Estimated by a model fitted to DFT

When fluorine at the oxygen position paired with iron at the hafnium position in HfO$_2$ [Pca2$_1$] is calculated with ML-predicted HSE06, the binding energy E$_b$ (F$_\text{O}$[+] + Fe$_\text{Hf}$[2-] ⇌ (F$_\text{O}$-Fe$_\text{Hf}$)[-], energy cost of separating the pair) is 0.78 eV.

We ran ML-estimated HSE06 on carbon at the oxygen position paired with a gallium vacancy defect in beta-Ga$_2$O$_3$ [C2/m] and found that its binding energy E$_b$ (Fermi level at the host's own trapped hole's level, energy cost of separating the pair) is 6.51 eV.

We ran ML-HSE06 on arsenic at the nitrogen position paired with cadmium at the aluminum position in wurtzite AlN and found that its binding energy E$_b$ (As$_\text{N}$[0] + Cd$_\text{Al}$[-] ⇌ (As$_\text{N}$-Cd$_\text{Al}$)[-], energy cost of separating the pair) is -0.01 eV.

We ran ML-estimated HSE06 on strontium at the aluminum position paired with zinc at the aluminum position in sapphire (Al$_2$O$_3$) and found that its binding energy E$_b$ (E$_F$ at the CBM, energy cost of separating the pair) is -0.4 eV.

We ran ML-HSE06 on Ge on Ga's site next to interstitial Ni in wurtzite GaN [P63mc] and found that its binding energy E$_b$ (Ge$_\text{Ga}$[+] + Ni$_\text{i}$[0] ⇌ (Ge$_\text{Ga}$-Ni$_\text{i}$)[+], energy cost of separating the pair) is 0.04 eV.

When a lattice vacancy paired with the manganese interstitial in C [Fd$\bar{3}$m] is calculated with surrogate HSE06, the binding energy E$_b$ (E$_F$ at the VBM, energy cost of separating the pair) is 4.89 eV.

We ran estimated HSE06 on S on Ge's site next to interstitial O in diamond-cubic Ge [Fd-3m] and found that its binding energy E$_b$ (S$_\text{Ge}$[2+] + O$_\text{i}$[0] ⇌ (S$_\text{Ge}$-O$_\text{i}$)[2+], energy cost of separating the pair) is 0.46 eV.

We ran estimated HSE06 on phosphorus at the oxygen position paired with tantalum at the hafnium position in ordered Hf$_{0.5}$Zr$_{0.5}$O$_2$ [Pc] (an ordered alloy) and found that its binding energy E$_b$ (neutral pair from neutral constituents, energy cost of separating the pair) is 2.92 eV.